Machine-learning estimates, not calculations

W atom at an interstitial site, q = +3 in CdTe (zinc-blende) was studied in ML-predicted r2SCAN, where its activation energy for migration equals 1.03 eV.
The W_Hf-V_O complex in polar orthorhombic HfO2 (Pca21) was studied in ML-HSE06 (remark: shallow levels aren't counted), where its CBM-referenced depth of ε(+1/0) equals 2.31 eV.
Within ML-HSE06, Te migration by the vacancy mechanism in Al2O3 (C2/m) (θ-phase, on O's site, paired with a vacancy of O, charge -2) is found to have a kinetic barrier to long-range diffusion of 4.56 eV.
Carbon on the indium site paired with germanium at an indium site in bixbyite In2O3 was studied in ML-estimated HSE06, where its defect-pair binding energy for C_In(+2) + Ge_In(+1) → C_In–Ge_In(+3) equals 0.21 eV.
Vanadium diffusing interstitially in monoclinic ZrO2 (zirconium oxide) (P2_1/c, monoclinic) (monoclinic, 5+ charge state) was studied in ML-estimated hybrid DFT (HSE06), where its migration barrier equals 2.02 eV.
Within estimated HSE06, phosphorus at an oxygen site beside iron substituting for silicon in zircon (ZrSiO4) (remark: shallow levels aren't counted) is found to have a +3/+2 thermodynamic level (from VBM) of 2.13 eV.
Within estimated HSE06, Nb on Ti's site next to Sr on Ti's site in rutile TiO2 (P42/mnm) is found to have a complex binding energy for total charge -1 of 0.09 eV.
A complex of Y on the Zr sublattice and the Zr interstitial at nearest-neighbour separation in Hf0.5Zr0.5O2 in hafnia's polar orthorhombic form, with Hf and Zr in alternate (001) planes was studied in ML-HSE06, where its binding energy (positive if they attract) (Y_Zr(-1) + Zr_i(+4) → Y_Zr–Zr_i(+3)) equals 0.97 eV.